Q: What does ML-r²SCAN give for a neutral Fe vacancy in FeVO4 in Cmcm (Fe-rich)?
A: The formation energy is 8.05 eV.

Task: estimate the ML-r²SCAN result for tetragonal intermetallic Ti9Nb3Zn8Cr4 in P4/mmm.
Answer: formation energy -0.10 eV per atom